Estimated by a model fitted to DFT

MgO(100) (Fm-3m)/RuSe<sub>2</sub>(100) (Pa-3) junction; surrogate r²SCAN+rVV10; interfacial work of separation: 0.5 J/m^2
Im-3m Na(110) on I41/amd ScVO4(101); surrogate r²SCAN+rVV10 (remark: this method failed a lab check: work of separation); interfacial work of separation: 1.3 J/m^2